Surrogate-model predictions

surrogate HSE06 predicts that Se occupying one O site with an interstitial H atom as its nearest neighbour in cubic Sc2O3 (Ia-3) has an energy released by the reaction Se_O(+2) + H_i(+1) → Se_O–H_i(+3) of -0.19 eV.